Approximate values from a learned model for materials that may not exist (not simulated directly):

Calculations on a (100)-oriented WCr2O6 surface in #136 (from the bulk band edges) with ML-HSE06 yield an ionization energy of 8.40 eV.
With ML-HSE06, we obtain for a (011)-oriented Cr2Ti2O7 surface in #2 (from the bulk band edges) an ionization energy of 7.37 eV.
Calculations on a (100)-oriented NaBe4TaO7 surface in #5 (from the bulk band edges) with ML-r²SCAN yield an ionization energy of 6.44 eV.
Calculations on the (10-11) surface of CuIrF6 in R-3 (from the bulk band edges) with ML-HSE06 yield an ionization energy of 8.37 eV.
With ML-HSE06, we obtain for the (210) surface of SrTe in Fm-3m (from the bulk band edges) an ionization energy of 4.89 eV.
Calculations on a (10-14)-oriented Li4BeAs2 surface in #166 (from the bulk band edges) with ML-HSE06 yield an ionization energy of 3.89 eV.
With ML-r2SCAN+U, we obtain for the (100) surface of Tl2Cr(SO4)2·6H2O in P21/c (from the bulk band edges) an ionization energy of 4.32 eV.
Calculations on a (010)-oriented La21Bi3Te6Ir4S42 surface in #43 (from the bulk band edges) with ML-HSE06 yield an ionization energy of 5.20 eV.
With ML-r²SCAN, we obtain for a (112)-oriented nickel chromate surface in #63 (from the bulk band edges) an ionization energy of 7.84 eV.
With ML-HSE06, we obtain for a (210)-oriented CdZn3Se4 surface in #215 (from the bulk band edges) an ionization energy of 6.23 eV.
With ML-r²SCAN, we obtain for a (01-11)-oriented Rb2IrF6 surface in #164 (from the bulk band edges) an ionization energy of 6.12 eV.
With ML-HSE06, we obtain for a (10-17)-oriented Tl2SrO2 surface in #166 (from the bulk band edges) an ionization energy of 4.53 eV.
Calculations on the (100) surface of Mg2TiO4 in C2/m (from the bulk band edges) with ML-HSE06 yield an ionization energy of 7.42 eV.
With ML-r²SCAN, we obtain for a (010)-oriented strontium peroxide surface in #33 (from the bulk band edges) an ionization energy of 4.26 eV.
With ML-HSE06, we obtain for the (201) surface of Ba5Sb4 in Cmce (from the bulk band edges) an ionization energy of 3.30 eV.
With ML-HSE06, we obtain for a (10-11)-oriented NaHoS2 surface in #166 (from the bulk band edges) (remark: 4f levels left out) an ionization energy of 5.74 eV.
Calculations on a (100)-oriented BaRu2H6 surface in #92 (from the bulk band edges) with ML-r²SCAN yield an ionization energy of 3.97 eV.
Calculations on the (010) surface of YAl3N4 in Cm (from the bulk band edges) with ML-r²SCAN yield an ionization energy of 4.05 eV.
Calculations on a (110)-oriented MgCaO2 surface in #122 (from the bulk band edges) with ML-r²SCAN yield an ionization energy of 4.86 eV.
With ML-r2SCAN+rVV10, we obtain for the (0001) surface of Mg2Ga2Se4S in P-3m1 (from the bulk band edges) an ionization energy of 5.08 eV.
With ML-r2SCAN+rVV10, we obtain for a (210)-oriented In3AlSb4 surface in #215 (from the bulk band edges) an ionization energy of 4.64 eV.
Calculations on a (11-20)-oriented SrSnTeO6 surface in #149 (from the bulk band edges) with ML-HSE06 yield an ionization energy of 8.82 eV.
With ML-HSE06, we obtain for the (001) surface of SrCuScS3 in C2/m (from the bulk band edges) an ionization energy of 5.09 eV.
With ML-r²SCAN, we obtain for a (010)-oriented InScO3 surface in #62 (from the bulk band edges) an ionization energy of 6.37 eV.
Calculations on a (10-10)-oriented Sr5P3F surface in #193 (from the bulk band edges) with ML-HSE06 yield an ionization energy of 3.98 eV.
With ML-HSE06, we obtain for a (0001)-oriented magnesium metastannate surface in #148 (from the bulk band edges) an ionization energy of 6.99 eV.
Calculations on a (001)-oriented Al2SbAs surface in #122 (from the bulk band edges) with ML-r2SCAN+rVV10 yield an ionization energy of 5.54 eV.
Calculations on a (010)-oriented silver ferrite surface in #33 (from the bulk band edges) with ML-r²SCAN yield an ionization energy of 6.04 eV.
Calculations on the (310) surface of NaLa3SiSe3 in I4132 (from the bulk band edges) with ML-HSE06 yield an ionization energy of 3.75 eV.
Calculations on a (1-10)-oriented MoS3O12 surface in #2 (from the bulk band edges) with ML-r²SCAN yield an ionization energy of 9.20 eV.
Calculations on a (111)-oriented Cs2Rb2P2O7 surface in #12 (from the bulk band edges) with ML-r²SCAN yield an ionization energy of 4.40 eV.
With ML-HSE06, we obtain for a (10-10)-oriented RbK3ZnSb2 surface in #194 (from the bulk band edges) an ionization energy of 2.64 eV.